Approximate values from a learned model for possibly hypothetical materials (not first-principles results):

Cs3La3Cd3SiSe13 in C2/m, Se_i center, in the growth that favours it most by ML-r2SCAN+rVV10 with HSE06 band edges (remark: further charges may be stable) -> formation energy (E_F = E_g/2) 0.6 eV
Mg4MoO7 in F-43m by ML-HSE -> estimated electronic band gap 3.5 eV